- monoclinic Sc3Al3Bi2SbTe9 [No. 14]: ML-HSEsol (remark: without LO-TO splitting) highest zone-center phonon 369 cm⁻¹
- monoclinic Sr2Ca(BO3)2 [No. 12]: ML-r2SCAN meta-GGA (remark: without LO-TO splitting) highest zone-center phonon 1263 cm⁻¹
- orthorhombic YAlN2 [No. 26]: ML-r2SCAN meta-GGA (remark: without LO-TO splitting) highest zone-center phonon 738 cm⁻¹
- rhombohedral Ta4V6Mo3W10 [No. 166]: ML-r2SCAN meta-GGA (remark: without LO-TO splitting) highest zone-center phonon 323 cm⁻¹
- monoclinic silicon tetrafluoride [No. 14]: ML-r2SCAN meta-GGA (remark: without LO-TO splitting) highest zone-center phonon 993 cm⁻¹
- monoclinic Rb2LiRhIBr5 [No. 8]: ML-r2SCAN+rVV10 (remark: without LO-TO splitting) highest zone-center phonon 292 cm⁻¹
- monoclinic Na4NiSeO6 [No. 5]: ML-r2SCAN+U (remark: without LO-TO splitting) highest zone-center phonon 617 cm⁻¹
- triclinic CaPbZr2O6 [No. 1]: ML-r2SCAN+U+rVV10 (remark: without LO-TO splitting) highest zone-center phonon 705 cm⁻¹
- K4NaLiP18 [Pbcm]: ML-HSEsol (remark: without LO-TO splitting) highest zone-center phonon 518 cm⁻¹
- tetragonal K3Mg2Cl7 [No. 139]: ML-r2SCAN+rVV10 (remark: without LO-TO splitting) highest zone-center phonon 337 cm⁻¹
- rhombohedral SrNiMo2O8 [No. 148]: ML-r2SCAN+U (remark: without LO-TO splitting) highest zone-center phonon 935 cm⁻¹
- monoclinic ScMn3Sb2O11 [No. 15]: ML-r2SCAN+U (remark: without LO-TO splitting) highest zone-center phonon 765 cm⁻¹
- trigonal BaSrPbF6 [No. 143]: ML-r2SCAN+U (remark: without LO-TO splitting) highest zone-center phonon 342 cm⁻¹
- cubic Na4Ga3Ti3O12(BH4) [No. 218]: ML-r2SCAN meta-GGA (remark: without LO-TO splitting) highest zone-center phonon 2532 cm⁻¹
- Mn3Al4Si6Te18As6 [P-1]: ML-r2SCAN+rVV10 (remark: without LO-TO splitting) highest zone-center phonon 468 cm⁻¹
- LaInSe2 [I-42d]: ML-r2SCAN meta-GGA (remark: without LO-TO splitting) highest zone-center phonon 167 cm⁻¹
- SrYAgSeS2 [Cmcm]: ML-r2SCAN+rVV10 (remark: without LO-TO splitting) highest zone-center phonon 270 cm⁻¹
- monoclinic Ba2CeZrS6 [No. 14]: ML-r2SCAN+rVV10 (remark: without LO-TO splitting) highest zone-center phonon 378 cm⁻¹
- triclinic Cs3Sr3LaTb2O9 [No. 1]: ML-r2SCAN meta-GGA (remark: without LO-TO splitting) highest zone-center phonon 518 cm⁻¹
- rhombohedral Pb25Hg7Se8S24 [No. 160]: ML-r2SCAN+rVV10 (remark: without LO-TO splitting) highest zone-center phonon 270 cm⁻¹
- rhombohedral Cs4Gd8Cu9IrS20 [No. 160]: ML-r2SCAN+rVV10 (remark: without LO-TO splitting) highest zone-center phonon 359 cm⁻¹
- orthorhombic Rb3Sc2Cl9 [No. 62]: ML-r2SCAN+rVV10 (remark: without LO-TO splitting) highest zone-center phonon 363 cm⁻¹
- monoclinic CrWO2Cl4 [No. 12]: ML-r2SCAN+U (remark: without LO-TO splitting) highest zone-center phonon 703 cm⁻¹
- monoclinic Cs2SnS3 [No. 12]: ML-r2SCAN+rVV10 (remark: without LO-TO splitting) highest zone-center phonon 386 cm⁻¹